Approximate values: calculated results with some random noise added.

This section concerns a P6/mmm YSi2(10-10) contact to P-3m1 La2O2Se(01-11) (remark: this method failed a lab check: a barrier's change between two metals on one substrate), whose hole barrier in approximate r2SCAN+rVV10 with HSE06 band edges is about 2.09 eV.
The approximate HSE06 hybrid DFT value of the transition level above valence band (+1/0) for the antimony–vacancy pair (V_Si–Sb_Si) in diamond cubic Si (Fd-3m) is about 0.3 eV.
The short answer is that the approximate HSE06 hybrid DFT transition level below conduction band (+1/0) for F on O's site next to Fe on Ga's site in beta-Ga2O3 (C2/m) is about 1.48 eV.
The approximate HSE06 hybrid DFT value of the binding energy (positive if they attract) (Fermi level at the valence band's top) for Au on Si's site next to Sn on Si's site in diamond cubic Si (Fd-3m) is about 0.1 eV.
For the vacancy formation energy of Ga migration by the vacancy mechanism in Nb (Im-3m, bcc, on Nb's site, paired with a vacancy of Nb), approximate r2SCAN meta-GGA yields 2.17 eV.
This section concerns a hafnium–gallium defect pair (Hf_Al–Ga_Al) in w-AlN, whose binding energy (positive if they attract) (Ga_Al(0) + Hf_Al(+1) → Ga_Al–Hf_Al(+1)) in approximate r2SCAN meta-GGA is 0.0 eV.
Within approximate r2SCAN+rVV10 with HSE06 band edges, the valence offset (film less substrate) for I4mm BaSrTi2O6(100) [perovskite (110)] with a F-43m AlAs(110) overlayer comes to about 2.6 eV.
Question: For a phosphorus–nitrogen defect pair (P_Si–N_O) in α-quartz O2Si (P3221), what is the binding energy (positive if they attract) (between neutral defects) in approximate HSE06 hybrid DFT? Answer: 5.1 eV.
Based on approximate r2SCAN meta-GGA, the lowest energy found relative to the nearest pair (charge 0, 4.75 Å apart) for a vacancy–carbon defect pair (V_O–C_O) in monoclinic O2Zr is estimated at about 0.96 eV.
Result for a tantalum–lutetium defect pair (Ta_Hf–Lu_Hf) in monoclinic HfO2 (P21/c), approximate HSE06 hybrid DFT level, transition level above valence band (+1/0): about 0.6 eV.
In the case of SiH/SnSe2 bilayer (remark: unreliable, as it has next to no gap; this method failed a lab check: barrier for holes), the hole barrier from the lower sheet into the upper from approximate r2SCAN+rVV10 with HSE06 band edges is -0.58 eV.
As for the P-on-N substitutional defect at the interface of In0.25Ga0.75N on (0001)-oriented GaN (2.85×10¹⁴ atoms/cm²), the segregation energy (from the interior of In0.25Ga0.75N) with approximate r2SCAN meta-GGA comes out at -0.1 eV.
